Q: What does ML-HSE06 give for GeSi3Te4 in R3m?
A: The estimated energy gap is 0.21 eV.

Task: estimate the ML-r²SCAN and r²SCAN+rVV10 result for Rb2(N3)I in P4/mbm.
Answer: total (electronic + ionic) dielectric constant 5.58

Task: estimate the ML-r²SCAN with HSE06's shift result for non-crystalline HfO2–Al2O3–ZrO2–Nb2O5 (74 mol% HfO2, 7.7 mol% Al2O3, 15.5 mol% ZrO2, 2.8 mol% Nb2O5) (remark: a learned potential made the glass; this method failed a lab check).
Answer: estimated E_Tauc 4.70 eV

Task: estimate the ML-r²SCAN+rVV10 result for Sr5Bi2O2(112) surface in P4/mmm, tetragonal.
Answer: ionization energy 2.34 eV